Values estimated by a neural network

## magnesium tungstate (MgWO₄) in No. 15, at 300 K
ML-r2SCAN+rVV10 results
monoisotopic lattice thermal conductivity: 6 W/mK

## a-La₀.₈₃Mg₀.₁₁Sr₀.₀₆O₁.₂₉N₀.₀₈
ML-r2SCAN with HSE06's shift results
remark: a learned potential made the glass; this method failed a lab check
estimated Eg (Tauc): 3.5 eV